Estimates from a network trained on simulations for materials that may not exist:

Crystal & Space group & Method & Remark & Result \\
\hline
rhombohedral YCrS$_{3}$ & R3c & ML-r2SCAN meta-GGA & - & effective mass of a hole (m*$_{h}$) 1.3 mₑ \\
amorphous As19In81 & - & ML-r2SCAN meta-GGA & a learned potential made the glass & static k value 26 \\